Crystal  Space group  System  Functional  Result
orthorhombic Cd4OTe3  Pmn21  -  ML-r²SCAN  isotopically pure average lattice thermal conductivity at room temperature (r2SCAN, BTE) 1.71 W/m·K
triclinic Cs2RbSc2AsPd3Se9  P-1  for T = 300 K  ML-r²SCAN+rVV10  lattice thermal conductivity κ_pure of isotopically pure material 0.63 W/m·K
hexagonal KCeZnCdSe4  P63  temperature: 300  ML-r²SCAN+rVV10  isotopically pure average lattice thermal conductivity at room temperature (r2SCAN, BTE) 0.94 W/m·K
Be3WN4  Pmn21  temperature: 300  ML-r²SCAN  isotopically pure average lattice thermal conductivity at room temperature (r2SCAN, BTE) 34 W/m·K
Y2MgSc2GeF16  C2/m  at 300 K  ML-r²SCAN  lattice thermal conductivity κ_pure of isotopically pure material 1.45 W/m·K
cubic Tm2CaS4  Fd-3m  -  ML-r²SCAN+rVV10  isotopically pure average lattice thermal conductivity at room temperature (r2SCAN, BTE) 6.2 W/m·K
LiTlV4S6  P-3m1  at 300 K  ML-r²SCAN  lattice thermal conductivity κ_pure of isotopically pure material 3.20 W/m·K
Ba6SnO8  Fm-3m  -  ML-r²SCAN  isotopically pure average lattice thermal conductivity at room temperature (r2SCAN, BTE) 1.93 W/m·K
monoclinic Ca2MgAsP  C2/m  -  ML-r²SCAN  isotopically pure average lattice thermal conductivity at room temperature (r2SCAN, BTE) 2.60 W/m·K
monoclinic YPbF3  Cc  for T = 300 K  ML-r²SCAN+U  lattice thermal conductivity κ_pure of isotopically pure material 1.11 W/m·K
orthorhombic CsHoZnTe3  Cmcm  -  ML-r²SCAN  isotopically pure average lattice thermal conductivity at room temperature (r2SCAN, BTE) 1.01 W/m·K
orthorhombic RbEr2Cu3S5  Cmcm  for T = 300 K  ML-r²SCAN+rVV10  lattice thermal conductivity κ_pure of isotopically pure material 1.51 W/m·K
tetragonal Si2Se5  I4/m  for T = 300 K  ML-r²SCAN+rVV10  lattice thermal conductivity κ_pure of isotopically pure material 2.28 W/m·K
tetragonal Ba2TeF2  I4/mmm  for T = 300 K  ML-r²SCAN+rVV10  lattice thermal conductivity κ_pure of isotopically pure material 4.1 W/m·K
monoclinic HfSnSe3  P21/m  temperature: 300  ML-r²SCAN+rVV10  isotopically pure average lattice thermal conductivity at room temperature (r2SCAN, BTE) 2.09 W/m·K
triclinic Ho2Cd(MoO4)2(TeO3)2  P-1  for T = 300 K  ML-r²SCAN  lattice thermal conductivity κ_pure of isotopically pure material 1.80 W/m·K
monoclinic Na3Y2ScSe6  C2/m  for T = 300 K  ML-r²SCAN+rVV10  lattice thermal conductivity κ_pure of isotopically pure material 3.11 W/m·K
monoclinic P12O25  P21/m  for T = 300 K  ML-r²SCAN  lattice thermal conductivity κ_pure of isotopically pure material 1.91 W/m·K
triclinic Rb3VNi3S3O16  P-1  for T = 300 K  ML-r²SCAN+U  lattice thermal conductivity κ_pure of isotopically pure material 1.15 W/m·K
AgGaTeS  I212121  at 300 K  ML-r²SCAN  lattice thermal conductivity κ_pure of isotopically pure material 0.62 W/m·K
ScMn2InAuO7  R3  -  ML-r²SCAN  isotopically pure average lattice thermal conductivity at room temperature (r2SCAN, BTE) 4.7 W/m·K
Cs(OF2)(PF6)  P21/c  at 300 K  ML-r²SCAN  lattice thermal conductivity κ_pure of isotopically pure material 0.50 W/m·K
rhombohedral CuAg2Bi5TeSe8  R-3m  for T = 300 K  ML-r²SCAN+rVV10  lattice thermal conductivity κ_pure of isotopically pure material 0.62 W/m·K
SrZrCoSeS3  P212121  -  ML-r²SCAN  isotopically pure average lattice thermal conductivity at room temperature (r2SCAN, BTE) 1.28 W/m·K